Q: What does ML-r2SCAN+rVV10 give for LaY4HoSc4P10 (C2/m)?
A: The A_U is 0.41.

Q: What does ML-r2SCAN shifted to the HSE06 gap give for NiBiNbO6 (P-31c)?
A: The refractive index along the c axis at 589 nm is 2.70.

Q: What does ML-r2SCAN + SOC give for Ca9O2F14 (P-3)?
A: The valence-band spin splitting is 0.00 meV.

Task: estimate the ML-r2SCAN result for rhombohedral Co2MnTi3O (#146).
Answer: phonon cutoff frequency 505 cm^-1

Task: estimate the ML-r2SCAN+U result for orthorhombic Co3V2Sr4BO13 (#38) (temperature: 300 K).
Answer: C_V/V 2.70 MJ/(m³ K)

Q: What does ML-r2SCAN give for orthorhombic Pd3La4Si (#25)?
A: The v_m is 1.77 km s⁻¹.

Task: estimate the ML-r2SCAN result for orthorhombic LuKC4O8 (#63).
Answer: predicted hydrostatic deformation potential of the lowest direct gap (dE/d ln V) 1.33 eV

Task: estimate the ML-DD-r2SCANH with spin-orbit coupling result for monoclinic WGaN3 (#15).
Answer: minimum direct energy gap less the fundamental gap with the dielectric-dependent hybrid DD-r²SCANH 0.203 eV